Machine-learning estimates, not calculations

surrogate HSE06 run on wurtzite GaN, Y substituting for Ga paired with interstitial N (remark: shallow levels aren't counted) finished: (+3/+2) level measured from the valence band maximum = 0.09 eV
ML-estimated HSE06 run on monoclinic HfO2, fluorine atom at an interstitial site next to interstitial nitrogen finished: binding energy (positive if they attract) (F_i(-1) + N_i(-3) → F_i–N_i(-4)) = -0.1 eV
surrogate HSE06 run on α-Al2O3, B_Al-C_O complex finished: pair binding energy for a Fermi level at the conduction band's bottom = 0 eV
estimated HSE06 run on zinc-blende Si₀.₅Ge₀.₅, fluorine substituting for germanium complexed with vanadium substituting for germanium, atomically ordered alloy (remark: shallow levels aren't counted) finished: (0/2−) transition level above the valence band = 1 eV
ML-predicted HSE06 run on hexagonal GeO2, W substituting for Ge adjacent to substitutional Ca on the Ge site finished: pair binding energy (Ca_Ge(-2) + W_Ge(0) → Ca_Ge–W_Ge(-2)) = 0.48 eV
ML-r2SCAN run on SiC, Ti in interstitial configuration, q = +3, 3C finished: diffusion barrier = 2.84 eV
ML-HSE06 run on zinc-blende InP in F-43m, Mo on In's site next to P on In's site (remark: shallow levels aren't counted) finished: +1/0 thermodynamic level (from VBM) = 1.16 eV
estimated HSE06 run on monoclinic ZrO2, nearest-neighbor pair of C replacing an O atom and Ag substituting for Zr finished: binding energy (positive if they attract) (Ag_Zr(-3) + C_O(+2) → Ag_Zr–C_O(-1)) = 2.59 eV
ML-estimated HSE06 run on wurtzite AlN in P63mc, substitutional Na on the Al site paired with a single Ca atom replacing Al at nearest-neighbour distance (remark: shallow levels aren't counted) finished: +2/+1 level, VBM-referenced = 0.12 eV
ML-predicted HSE06 run on zinc-blende GaAs, silicon on the gallium site next to a lithium interstitial finished: binding energy (positive if they attract) (Fermi level at the conduction band's bottom) = -0.13 eV
ML-predicted HSE06 run on beta-Si3N4, substitutional Ta on the Si site and one Sn atom in place of a host Si atom side by side (remark: shallow levels aren't counted) finished: energy of the -2/-3 transition above the valence band top = 5.45 eV
ML-predicted HSE06 run on silicon, Al occupying one Si site in the first coordination shell of an interstitial Mn atom (remark: shallow levels aren't counted) finished: transition level above valence band (+1/0) = 0.88 eV